{"compound": "orthorhombic Hg2Be9Te9", "space_group": "No. 47", "method": "ML-HSE06", "predicted band-gap energy [eV]": 0.92}